Rough figures, taken from calculations and perturbed at random

zinc-blende GaP [F-43m], sodium diffusing interstitially, +1 charge state by approximate r²SCAN => migration barrier (in all three dimensions) 0.8 eV
HfO2 [Pca21], C migration by the vacancy mechanism, polar orthorhombic, on O's site, paired with a vacancy of O, charge -2 by approximate HSE06 => migration barrier (along [0 0 1]) 3.39 eV
α-quartz GeO₂ [P3₁21], arsenic diffusing interstitially, -1 charge state by approximate r²SCAN => migration barrier (at least along [0 0 1]) 1.5 eV
C [Fd-3m], Si migration by the vacancy mechanism, diamond-cubic, on C's site, paired with a vacancy of C, charge -2 by approximate r²SCAN => migration barrier (in all three dimensions) 7.62 eV
SnO [P4/nmm], W migration by the interstitial mechanism, tetragonal, charge +3, unpaired electrons: 1 by approximate HSE06 (remark: r2SCAN's barrier changed by +0.41 eV from the smaller supercell to the larger, so it may not be converged in the cell's size) => migration barrier (within the (0 0 1) plane) 2.54 eV
zinc-blende AlAs [F-43m], tungsten diffusing interstitially, neutral by approximate HSE06 (remark: At the highest saddle the closed shell isn't the lowest electronic state; If the spin changes on the way, to 2 unpaired electrons, the barrier in r2SCAN could be as low as 2.65 eV) => migration barrier (in all three dimensions) 3.5 eV
In2O3 [Ia-3], C migration by the vacancy mechanism, bixbyite, on O's site, paired with a vacancy of O, charge 0 by approximate HSE06 (remark: r2SCAN's barrier changed by -0.36 eV from the smaller supercell to the larger, so it may not be converged in the cell's size) => migration barrier (at least along [1 1 1]) 2.02 eV
fcc Ir [Fm-3m], diffusion of iridium-site gold via iridium vacancies by approximate r²SCAN => migration barrier (in all three dimensions) 2.95 eV